# Estimates from a network trained on simulations for real and hypothetical materials (not first-principles results)

NdYB2N4 (space group R32, No. 155), v_N; ML-DD-RSH-CAM (remark: further charges may be stable; 4f levels left out); transition level above valence band (+1/0): 3.44 eV
GeTe (space group R3m, No. 160), Cl_Te; ML-r2SCAN+rVV10 with HSE06 band edges (remark: further charges may be stable); transition level above valence band (+1/0): 0.66 eV
InGa15As16 (space group P3m1), Ge on In's site; ML-HSE06 (remark: further charges may be stable); transition level above valence band (+1/0): 1.16 eV
HgZnS2 (space group P-4m2), S on Zn's site; ML-r2SCAN+rVV10 with HSE06 band edges (remark: further charges may be stable); transition level above valence band (+1/0): 0.62 eV
ZrGeO4 (space group Cmmm, No. 65), v_Ge; ML-HSE06 (remark: further charges may be stable); transition level above valence band (+1/0): 0.90 eV
orthorhombic Al2Mo3O12, Cl_O; ML-r2SCAN with HSE06 band edges (remark: further charges may be stable); transition level above valence band (+1/0): 3.62 eV
InSi3N5 (space group P212121, No. 19), Ho_In; ML-HSE06 (remark: further charges may be stable; 4f levels left out); transition level above valence band (+1/0): 0.56 eV
In2Se2S (space group I41md, No. 109), Ce_In; ML-r2SCAN+rVV10 with HSE06 band edges (remark: further charges may be stable); transition level above valence band (+1/0): 1.06 eV